These calculated values have been blurred a little, so none is exact

Within approximate HSE06, S on N's site next to interstitial F in wurtzite GaN (remark: F_i can rearrange into a lower defect) is found to have a neutral complex dissociation energy of 3.02 eV.